| Crystal | Symmetry | Method | ion-clamped dielectric constant |
|---|---|---|---|
| orthorhombic EuSb₃O₉ | Cmcm | ML-HSE06 | 3.72 |
| triclinic MgMn₃Sn₂TeO₁₂ | P1̄ | ML-HSE06 | 4.01 |